Surrogate-model predictions

* Tl(0001)/YVO₄(100) (zircon type) stack: ML-r²SCAN+rVV10 (remark: this method failed a lab check: a work of adhesion's change between two substrates) work of interfacial separation per unit area 0.47 J m⁻²
* NaH(100) (Fm3̄m) on top of B₆O(011̄2) (R3̄m): ML-r²SCAN+rVV10 interface separation energy 1.54 J m⁻²
* Cr₅B₃(001) (I4/mcm) on top of V₃Sb(100) (Pm3̄n): ML-r²SCAN+rVV10 interface separation energy 5.24 J m⁻²
* Pna21 ZnGeN2(100) on P-3m1 CaZn2As2(10-11): ML-r²SCAN+rVV10 interface separation energy 1.08 J m⁻²
* Nb₃Sn(111) (Pm3̄n) on top of Ti(0001) (P6₃/mmc): ML-r²SCAN+rVV10 interface separation energy 4.07 J m⁻²
* Fm-3m ErAs(100) on Pm-3m ScPt3(111): ML-r²SCAN+rVV10 interface separation energy 2.46 J m⁻²
* TaTe₄(110) (P4/mcc) on top of Ca₂SnO₄(101) (Pbam): ML-r²SCAN+rVV10 (remark: this method failed a lab check: work of separation) interface separation energy 0.5 J m⁻²
* VP(101̄0) (P6₃/mmc) on top of CuInTe₂(001) (I4̄2d): ML-r²SCAN+rVV10 (remark: this method failed a lab check: work of separation) interface separation energy 1.59 J m⁻²